Surrogate-model predictions

Task: estimate the ML-HSE06 result for Nb_Hf–Zr_Hf in monoclinic hafnium dioxide.
Answer: pair binding energy for (Nb_Hf–Zr_Hf)× formed from Nb_Hf× + Zr_Hf× (positive if bound) 0 eV

Q: What does surrogate HSE06 give for Zn_Si–H_i in 4H-carborundum?
A: The pair binding energy for (Zn_Si–H_i)′ formed from Zn_Si′′ + H_i• (positive if bound) is 2.33 eV.